# Properties predicted by machine learning

* Ba2CaGa2P4 (space group C2/m): ML-r2SCAN+rVV10 distance to the next valence band 0.286 eV
* CsFrGeBr4 (space group P2_1): ML-r2SCAN+rVV10 distance to the next valence band 0.302 eV
* AgAsH2S4 (space group P1): ML-r²SCAN distance to the next valence band 0.154 eV
* potassium osmate(VI) (space group Amm2): ML-r²SCAN distance to the next valence band 0.398 eV